crystal & functional & remark & electron barrier [eV] \\
\hline
PdIn on top of α-Ga$_{2}$O$_{3}$(11$\bar{2}$0) & ML-r²SCAN with HSE06 band edges & this method failed a lab check & 0.86 \\
Pd2B on AlN(000-1) & ML-r²SCAN with HSE06 band edges & this method failed a lab check & 2.34 \\